Estimated by a model fitted to DFT

Calculations on interstitial tantalum (Ta_i) diffusion in θ-aluminum(III) oxide (space group C2/m, monoclinic) (charge state +2) with ML-r²SCAN yield a migration barrier of 1.6 eV.
Calculations on Cr migration by the interstitial mechanism in SiC (space group P63mc) (4H, charge +2) with ML-r²SCAN yield a migration barrier of 2.98 eV.